Machine-learning estimates for real and hypothetical materials (not first-principles results):

RbLi2CuSe2 [I4/mmm, tetragonal], point defect Se_Rb, in the growth limit that most favours this defect | ML-r2SCAN+rVV10 with HSE06 band edges (remark: further charges may be stable) | energy of defect formation with the Fermi level at the gap centre 1.70 eV
amorphous Ge12Te56Se32 (at.%) | ML-r2SCAN meta-GGA (remark: a learned potential made the glass) | static relative permittivity 22.1